Surrogate-model predictions for possibly hypothetical materials (not first-principles results)

Calculations on Eu2O2S2VZn [P3m1] with ML-r2SCAN yield a bulk modulus B_0 of 79 GPa.
Calculations on Ge5Ta6 [Ibam] with ML-r2SCAN yield an electron-phonon resistivity at 300 K of 151 μΩ-cm.
Calculations on a-Si14Ga8.6W6.6La4O66.8 with ML-r2SCAN (remark: a learned potential made the glass) yield a low-frequency dielectric constant of 7.9.
Calculations on CeO6Sr2U [P21/c] with ML-r²SCAN+U yield a shear modulus of 48.9 GPa.
Calculations on Ac2N6Sr3U [C2/m] with ML-r2SCAN yield an electronic dielectric permittivity ε_el (r2SCAN meta-GGA) of 7.02.
Calculations on Ca3Ge8Pd3 [C2/m] with ML-r2SCAN yield a bulk modulus B_0 of 82 GPa.
With ML-r2SCAN, we obtain for ordered Ca2Mg0.5Hg0.5As2 [P21] (temperature: 300) a directionally averaged lattice thermal conductivity κ_l at 300 K for a monoisotopic composition (Peierls–Boltzmann equation, r2SCAN) of 1.04 W/mK.
Calculations on a (010)-oriented GeNbRh surface [P21212] with ML-r2SCAN yield a surface energy γ of 2.32 J/m2.